# ML estimates for real and hypothetical materials (not first-principles results)

We ran ML-r2SCAN+U on Sr4CoTaO8 [Cmmm, no. 65] and found that its elastic constant (C66) is 76.3 GPa. When NiRh7 [Fm-3m] is calculated with ML-r2SCAN, the elastic constant (C44) is 185.5 GPa. We ran ML-r2SCAN+U on LaSnO2(O2) [P-1, no. 2] and found that its predicted gap slope with log volume is -2.95 eV. When AcSnVO6 [P-31c, no. 163] is calculated with ML-r2SCAN, the electron density of states mass is 2.15 m_e. We ran ML-r2SCAN on Ta2VIr5 [P6322, no. 182] and found that its transverse sound speed is 2.81 km/s. When YbBi2O4Br [Pm, no. 6] (T/K = 300) is calculated with ML-r2SCAN, the median free path (heat carriers) is 22.5 nm. We ran ML-r2SCAN+rVV10 on Cu3IrTe8 [C2/m] and found that its absorption of a small sphere in water (400 to 700 nm) is 18.3 μm²/μm³. We ran ML-r2SCAN + SOC on Bi(NO3)S [P-62m, no. 189] and found that its r2SCAN gap with the coupling is 2.18 eV. When lutetium phosphate [I41/amd, no. 141] (T/K = 300) is calculated with ML-r2SCAN, the tunnelling percent of conductivity is 1.9. When SnO2 (110) on orthorhombic perovskite BaTiO3 (010), coincidence cell 2 is calculated with ML-r2SCAN+rVV10, the interface dipole is 1.53 eV. We ran ML-r2SCAN shifted to the HSE06 gap on Ba2RuF8 [C2/m, no. 12] and found that its birefringence at long wavelengths is 0.054. We ran ML-r2SCAN+rVV10 on Y8PtTe4Al3 [R-3m, no. 166] and found that its predicted band gap with spin-orbit coupling is 0.00 eV. When Sb3P [I-42m, no. 121] is calculated with ML-r2SCAN, the volume is 29.6 Å³/atom. We ran ML-r2SCAN+rVV10 on Th2RbSb4 [P-62m, no. 189] and found that its lowest plasma frequency is 0.62 eV. We ran ML-r2SCAN on TiV2AuN [P4/mmm] and found that its interband ε2 (0.75 eV) is 29.3. When Ho3Pd4Ge4 [Immm, no. 71] is calculated with ML-r2SCAN, the interband ε2 (5 eV) is 8.41.